The following values are all machine-learning estimates of the named functional's results, rather than calculations or measurements. Some random noise has been added.

Evaluating the pairing energy (isolated neutral defects minus neutral pair, positive if bound) for a single O interstitial in the first coordination shell of the Fe_i defect in zinc-blende CdTe with ML-estimated HSE06 gives 2.7 eV.
We report the ML-estimated r2SCAN interface segregation energy (lowest-energy interface site minus semiconductor bulk site) for a single S interstitial in the interfacial region of HfH2/Si(001) (remark: an idealized interface) as -2.2 eV.
According to ML-estimated HSE06, the defect-defect binding energy for a defect pair in InGaZnO4 with the Nb-on-Zn substitution next to a single Na atom replacing In (remark: all defects neutral) equals about 4.86 eV.
With ML-estimated r2SCAN+rVV10, the relaxed adhesion energy (work per area to split the interface, minimized over which surface keeps the impurity) for Li(110) on ζ-Fe2N-type Mo2C(111) with 3.1 atoms/nm² of Ti between them (remark: this method has passed no lab check, and failed one on pairs that react) is 2.27 J/m².
When the first-neighbour pair formed by an extra Na atom between lattice sites and the Te_As substitutional defect in zinc-blende BAs is treated with ML-estimated HSE06, the pairing energy (isolated neutral defects minus neutral pair, positive if bound) is 0.4 eV.
Result for an overlayer of Ru(0001) on BiOCl(001) (matlockite structure) with 6.6 atoms/nm² of Cr at the buried interface (remark: this method failed a lab check: a work of adhesion's change between two substrates), ML-estimated r2SCAN+rVV10 level, relaxed film-substrate work of separation: 1.1 J/m².
If ML-estimated r2SCAN is used for H at an interstitial site at the Si(111) face beneath a layer of Y (remark: an idealized interface), the resulting segregation energy (best interface site versus semiconductor bulk, negative values favour pile-up) is about -1.7 eV.
Based on ML-estimated HSE06, the neutral-pair binding energy (positive when the pair is more stable than its separate neutral parts) for W substituting for Si as a nearest neighbour of C substituting for Si in SiGe is estimated at 0.2 eV.
If you need the work of separation (relaxed, with the impurity staying on whichever surface gives the lower energy) for HfO2(101) (tetragonal zirconia structure) covered first with an amount of Cl equivalent to 0.80 ML and then with Rh(001) (remark: this method failed a lab check: a work of adhesion's change between two substrates), ML-estimated r2SCAN+rVV10 gives 0.4 J/m².
